Sc3Ti/a-HfO2 interface
functional: ML-r²SCAN
remark: a learned potential made the glass; this method failed a lab check
effective work function: 3.4 eV

Cd2FeNbO6 (space group R3, rhombohedral), (0001) surface plane, from the bulk band edges
functional: ML-HSE
ionization potential (IP): 6.3 eV

CaGa2Se2S2 (space group R-3m, rhombohedral), (0001) surface plane
functional: ML-r²SCAN+rVV10
ionization potential (IP): 6.0 eV

BeGa4Sb4Se (space group R3m, rhombohedral)
functional: ML-r²SCAN+rVV10
remark: without LO-TO splitting
top zone-centre optical mode: 459 cm⁻¹